Machine-learning estimates, not calculations

{"formula": "monoclinic MoO₂(10-1)/foordite SnNb₂O₆(100) interface", "xc": "estimated r2SCAN+rVV10", "remark": "this method failed a lab check: work of separation", "work of separation [J/m²]": 0.5}
{"formula": "tetragonal CuAl₂(110)/rhombohedral PdCoO₂(0001) interface", "xc": "estimated r2SCAN+rVV10", "work of separation [J/m²]": 5.7}